A fitted model's guesses for real and hypothetical materials (not first-principles results).

[ML-r2SCAN] Na5O4Y (space group Pbca, orthorhombic), temp. 300 K: isotopically pure lattice thermal conductivity = 2.69 W/m·K
[ML-r2SCAN] amorphous Si65Ca35 oxynitride with 18% N (remark: a learned potential made the glass): static k value = 8.3
[ML-r2SCAN] As2Mg (space group R-3m, rhombohedral): bare plasma frequency ωpl = 3.43 eV
[ML-r2SCAN+rVV10] As2OZn4 (space group R3m, rhombohedral): predicted VBM–CBM gap = 0.00 eV
[an ML model of a learned potential] amorphous Se0.46Si0.2Ge0.17S0.17: density = 3.26 g cm⁻³
[ML-r2SCAN+U and HSE06] F4NdRb (space group R-3m, rhombohedral): static relative permittivity = 7.1
[an ML model of the study of adsorption in HSE06+D4 (starting from r2SCAN+rVV10's structures)] Al4CoEu2Ni2(1 0 1) surface (space group I4/mmm, tetragonal): HSE06-D4 Ead of O = -2.10 eV
[ML-r2SCAN] Br4K2Mg (space group Cmmm, orthorhombic): static relative permittivity = 5.82
[ML-r2SCAN] InPdY(11-20) surface (space group P-62m, hexagonal): surface energy σ = 1.26 J/m2
[ML-r2SCAN+rVV10] B10Be2Hf3Y3 (space group P-4m2, tetragonal): incompressibility = 177 GPa
[ML-r2SCAN+rVV10] bilayer of Al2AsTe2 (remark: this method failed a lab check): work of separation = 0.253 J/m2
[ML-r2SCAN] In (space group I4/mmm), dilute Cu solute: E_sol relative to the pure solute element = 0.77 eV